Formula & Symmetry & System & Theory & Remark & Result \\
\hline
monolayer Bi2Se3 supported on VN (100) & - & - & ML-r2SCAN+rVV10 & - & unrelaxed separation energy per unit area 0.6 J m⁻² \\
amorphous Al60Si27Hf13 oxide & - & - & ML-r2SCAN & a learned potential made the glass & DC dielectric constant 8 \\
TlMn2HoAl2O10 & P-1, #2 & - & ML-HSE06 & 4f levels left out & estimated band gap 3.0 eV \\
In0.9375Al0.0625As0.5625P0.4375–In0.5625Al0.4375P heterointerface, (001) orientation, at the in-plane lattice constant of In0.25Ga0.75As & - & - & ML-HSE06 + SOC & this method failed a lab check & CBO (In0.5625Al0.4375P relative to In0.9375Al0.0625As0.5625P0.4375) 0.6 eV \\
Pr2(HPO3)3·H2O & P2_1/c, #14 & hydrogen monovacancy (V_{H}) & ML-r2SCAN with HSE06 band edges & further charges may be stable; 4f levels left out & acceptor level (0/-1) above E_v 3.9 eV \\
SrAl2Ge2O8 & P2_1/c, #14 & strontium monovacancy (V_{Sr}) & ML-HSE06 & further charges may be stable & donor level (+1/0) above E_v 0.7 eV \\
CuSi2P3 & Cc, #9 & silicon-site arsenic (As_{Si}) & ML-DD-RSH-CAM & further charges may be stable & donor level (+1/0) above E_v 0.9 eV \\
Pb2(SbF4)F3 & P-1, #2 & - & ML-r2SCAN+rVV10 & - & modulus of rigidity (G) 18 GPa \\
amorphous Al61Ga39 oxynitride with 42% N & - & - & ML-r2SCAN with HSE06's shift & a learned potential made the glass; this method failed a lab check & estimated Tauc band gap 3.6 eV \\
SrCaF4 & R-3m & interstitial F & ML-DD-RSH-CAM & further charges may be stable & donor level (+1/0) above E_v 2.3 eV \\
K6LaScN4 & Pmn2_1, #31 & - & ML-r2SCAN+rVV10 & without LO-TO splitting & highest phonon wavenumber at q = 0 (without LO–TO splitting) 575 1/cm \\
Fe2Si6IrPd2 & P-3m1 & (0001) surface & ML-r2SCAN & - & E_surf 1.2 J m⁻² \\
Gd2Ni2O5 & P-1, #2 & - & ML-r2SCAN and HSE06 & - & static k value 16 \\
amorphous AlSiBaOxNy (Al:Si:Ba = 51:45:4, O:N = 80:20) & - & - & ML-r2SCAN & a learned potential made the glass & estimated E_gap (incl. tail states) 3.5 eV \\
amorphous Al0.6Pr0.4O1.5 on Si & - & - & ML-r2SCAN with hybrid band edges & a learned potential made the glass; this method failed a lab check; 4f levels left out & electron tunneling barrier 1.8 eV \\
InAgGe6Se8S2 & C2/c, #15 & - & ML-r2SCAN+rVV10 & - & CBM effective mass 0.5 m_0 \\
(103)-oriented Ba2Ni surface & I4/mmm, #139 & - & ML-r2SCAN+rVV10 & - & E_surf 0.4 J m⁻² \\
KMgSbTe3 & P2_1/m, #11 & magnesium antisite on the antimony site (Mg_{Sb}) & ML-HSE06 & further charges may be stable & donor level (+1/0) above E_v 0.2 eV \\
Mn4SiTe2 & I4/mmm, #139 & manganese diffusion via vacancies, ion charge: 2, path: the easiest & ML-HSE06 on a learned potential's paths & - & migration barrier E_m 0.9 eV \\
Fe6Mn7Ga & Fmm2, #42 & - & ML-r2SCAN & - & modulus of rigidity (G) 63 GPa \\
Ca9In4Ga2O18 & Cmcm, #63 & neutral calcium monovacancy (V_{Ca}), under calcium-rich conditions & ML-r2SCAN & - & defect formation energy 8.7 eV \\
BaZnCl2ONb2F2 & I4mm & - & ML-r2SCAN & - & estimated band gap 0.0 eV \\
Pnma SrCO3(100) on P42/mnm SnO2(110), fit 2 & - & - & ML-r2SCAN+rVV10 with HSE06 band edges & - & VBO (SrCO3 relative to SnO2) 0.2 eV \\
Rb4Nb5O15 & P4/mmm, #123 & - & ML-r2SCAN & - & modulus of rigidity (G) 93 GPa \\